Neural-network predictions for materials that may not exist (not calculations).

Compound & Space group & Method & Result \\
\hline
Sr2Sc2O5 & Pbam & ML-r2SCAN meta-GGA & electronic permittivity by r2SCAN 3.86 \\
Cs7Rb6Bi2Au11 & P1 & ML-r2SCAN meta-GGA & electronic permittivity 6.54 \\
K3Tm(PO4)2 & P21/m & ML-HSE06 hybrid DFT & electronic permittivity 2.61 \\
Sr$_2$ZnO$_3$ & Pnma, #62 & ML-PBE0 & electronic permittivity 3.55 \\
GaCrTeO$_6$ & P4$_2$nm, #102 & ML-r2SCAN meta-GGA & electronic permittivity 4.67 \\
TlAlSe$_2$ & I4/mcm, #140 & ML-HSE06 hybrid DFT & electronic permittivity 7.43 \\
Mn$_2$VO$_4$(PO$_4$) & C2, #5 & ML-r2SCAN meta-GGA & electronic permittivity by r2SCAN 3.89 \\
BaPtWO$_6$ & P312, #149 & ML-r2SCAN meta-GGA & electronic permittivity by r2SCAN 4.68 \\
(AsH$_3$)(H$_2$Ba)$_3$(As$_4$Ba$_4$)$_4$ & P1, #1 & ML-r2SCAN meta-GGA & electronic permittivity by r2SCAN 6.98 \\
Zn$_2$MoO$_4$ & C2/c, #15 & ML-r²SCAN+U & electronic permittivity 6.49 \\
Y$_4$Ge$_3$O$_{12}$ & I$\bar{4}$3d, #220 & ML-r²SCANh & electronic permittivity 3.35 \\
HgAu$_2$O$_4$ & I4$_1$/a, #88 & ML-r2SCAN meta-GGA & electronic permittivity 8.1 \\
Mg$_2$ZnTe$_3$ & Imm2, #44 & ML-r2SCAN meta-GGA & electronic permittivity by r2SCAN 5.76 \\
Ho3NSe3 & C2/c & ML-r2SCAN meta-GGA & electronic permittivity 6.83 \\
Ba$_2$AsCl & R$\bar{3}$m, #166 & ML-r2SCAN meta-GGA & electronic permittivity 5.29 \\
YNbO$_4$ & I4$_1$/a, #88 & ML-r2SCAN meta-GGA & electronic permittivity 4.41 \\
TlNO$_2$ & P3$_1$21, #152 & ML-r2SCAN meta-GGA & electronic permittivity 4.09 \\
In$_2$SiAgI$_3$ & Cc, #9 & ML-r2SCAN meta-GGA & electronic permittivity by r2SCAN 8.3 \\
Fe7Ge5O18 & Pmn21 & ML-r²SCAN+U and PBEsol+U & electronic permittivity 4.84 \\
Ti$_3$Cr$_4$Fe$_8$MoO$_{24}$ & C2/c, #15 & ML-r²SCAN+U and HSE06 & electronic permittivity 5.77 \\
BaGeAs$_2$ & I$\bar{4}$2d, #122 & ML-r2SCAN meta-GGA & electronic permittivity 11.4 \\
Y3InS6 & R-3 & ML-r2SCAN meta-GGA & electronic permittivity by r2SCAN 5.77 \\
FeTaMoO$_6$ & P4$_2$nm, #102 & ML-r²SCAN+U and HSE06 & electronic permittivity 5.94 \\
YFr2ScO2Se2 & P4mm & ML-HSE06 hybrid DFT & electronic permittivity 4.44 \\
ordered Ba$_{0.5}$Sr$_{0.5}$TiO$_3$ & P$\bar{1}$, #2 & ML-r2SCAN meta-GGA & electronic permittivity 4.16 \\
AgBi3O6 & P2/m & ML-r2SCAN meta-GGA & electronic permittivity by r2SCAN 7.41 \\
ordered Ra$_2$Sr$_{0.5}$Ca$_{1.5}$As$_2$O & P3m1, #156 & ML-r²SCAN and r²SCAN+rVV10 & electronic permittivity 6.97 \\
In(NH$_3$)F$_3$ & R3c, #161 & ML-HSE06 hybrid DFT & electronic permittivity 2.35 \\
KAgAu2S4 & Cm & ML-r2SCAN meta-GGA & electronic permittivity by r2SCAN 7.68 \\
ZrNi$_3$SnW$_3$O$_{14}$ & C2/c, #15 & ML-HSE06 hybrid DFT & electronic permittivity 5.23 \\
Bi$_2$V$_4$O$_{13}$ & C2/c, #15 & ML-HSE06 hybrid DFT & electronic permittivity 4.58 \\
PrCu3Fe4O12 & Im-3 & ML-HSE06, on the structure from r²SCAN+U & electronic permittivity 7.55 \\